1. PtIrBe$_2$ in #225, (110) facet: ML-r²SCAN work function 5.15 eV
2. ZrSiTe/ZrSe$_2$ monolayer junction: ML-r²SCAN+rVV10 with HSE06 band edges (remark: this method failed a lab check) φ$_{Bn}$ 0.28 eV
3. LaCoGa in #12, (10-1) facet: ML-RPBE surface energy σ 0.73 J/m^2
4. BeAl$_{31}$Sb$_{32}$ in #215: ML-r²SCAN, quasi-harmonic to first order direction-averaged linear expansion coefficient α$_L$(300 K) computed with the r2SCAN functional 4.9 10⁻⁶/K
5. BaMg(ZrO3)2 in P21/m, (100) surface, from the bulk band edges: ML-r²SCAN IP 5.38 eV
6. Al(111)/α-In$_2$Se$_3$ monolayer (octahedral In down) junction: ML-r²SCAN+rVV10 with HSE06 band edges (remark: this method failed a lab check) φ$_{Bn}$ -0.44 eV
7. Ca$_3$YSc$_{16}$Co$_4$ in #115: ML-r²SCAN formation energy from the elements 0.01 eV per atom
8. CaScNi10 in Pmmm, (111) surface: ML-RPBE RPBE ΔE$_{ads}$(*N) -0.67 eV
9. SnAs$_2$ in #55, (001) facet: ML-r²SCAN+rVV10 IP 5.21 eV
10. amorphous S42Zn7Se51: ML-r²SCAN (remark: a learned potential made the glass) zero-frequency dielectric constant 7.21
11. MoN/diamond(111) metal-semiconductor junction: ML-r²SCAN specific interfacial energy 0.36 J/m^2
12. NaCd3Mn4ClSi8O23 in P1, neutral Si vacancy, Si-rich: ML-r²SCAN+U E$_f$ 7.07 eV